PtGeSe(010) deposited on Cu<sub>3</sub>NbSe<sub>4</sub>(100) by ML-r2SCAN+rVV10 with HSE06 band edges -> valence band offset E<sub>v</sub>(PtGeSe) − E<sub>v</sub>(Cu<sub>3</sub>NbSe<sub>4</sub>) 0.20 eV
NiMnP2O7 [C2] by ML-r2SCAN+U, with HSE06's ε∞ -> static relative permittivity 10.4
C<sub>8</sub>H<sub>10</sub>Cl<sub>2</sub>MnN<sub>4</sub>Bi<sub>2</sub> [C2/c] by ML-r2SCAN+rVV10 -> heat of formation -0.17 eV per atom
MoTeO<sub>6</sub> [R-3] by ML-r2SCAN meta-GGA -> static relative permittivity 62.4
Sn<sub>0.54</sub>In<sub>0.21</sub>Y<sub>0.14</sub>Al<sub>0.11</sub>O<sub>x</sub> glass by ML-r2SCAN+rVV10 (remark: a learned potential made the glass) -> Young modulus 125 GPa
VAl deposited on a-SiO<sub>2</sub> by ML-r2SCAN meta-GGA (remark: a learned potential made the glass; this method failed a lab check) -> effective work function 4.01 eV
Li<sub>2</sub>I<sub>3</sub> [C2/m] by ML-r2SCAN+rVV10 -> hole mass 1.20 m0
Tb2Ni2AgH7 [P4/mmm], (102) surface by ML-r2SCAN meta-GGA -> work function φ 3.59 eV
InGaO3 [R-3], Cl on O's site by ML-HSE06 hybrid DFT (remark: further charges may be stable) -> charge-state transition level (+/0) referenced to the VBM 3.43 eV
interface of β-(Al<sub>x</sub>Ga<sub>1−x</sub>)<sub>2</sub>O<sub>3</sub> (x = 0.625) with β-(Al<sub>x</sub>Ga<sub>1−x</sub>)<sub>2</sub>O<sub>3</sub> (x = 0.25), strained to β-Al<sub>0.25</sub>In<sub>0.25</sub>Ga<sub>1.5</sub>O<sub>3</sub> (010) by an ML model of a dielectric-dependent hybrid + spin-orbit coupling (remark: this method failed a lab check) -> conduction band offset E<sub>c</sub>(β-Al<sub>0.5</sub>Ga<sub>1.5</sub>O<sub>3</sub>) − E<sub>c</sub>(β-Al<sub>1.25</sub>Ga<sub>0.75</sub>O<sub>3</sub>) -0.80 eV
LuPb deposited on a-ZrO<sub>2</sub>, interfacial oxygen 4.5 nm⁻² by ML-r2SCAN meta-GGA (remark: a learned potential made the glass) -> rigid work of separation 4.19 J m⁻²
interface of In<sub>0.1875</sub>Al<sub>0.8125</sub>As<sub>0.1875</sub>Sb<sub>0.8125</sub> with MgSe, strained to AlSb (001) by ML-HSE06 + spin-orbit coupling (remark: this method failed a lab check) -> valence band offset E<sub>v</sub>(In<sub>0.1875</sub>Al<sub>0.8125</sub>As<sub>0.1875</sub>Sb<sub>0.8125</sub>) − E<sub>v</sub>(MgSe) 2.00 eV